Properties predicted by machine learning for possibly hypothetical materials (not first-principles results):

When the CaMgZnSb2(11-20) surface (No. 156) is calculated with ML-DFT (r2SCAN), the surface energy is 0.6 J/m².
We ran ML-DFT (r2SCAN) on the (011) surface of Y3Cu3Al8 (Immm) and found that its surface energy is 1.4 J/m².
We ran ML-r2SCAN+rVV10 on the (001) surface of NiMo2O7 (P21/c) and found that its surface energy is 0.4 J/m².
We ran ML-DFT (r2SCAN) on the HfZrGe(100) surface (No. 127) and found that its surface energy is 2.2 J/m².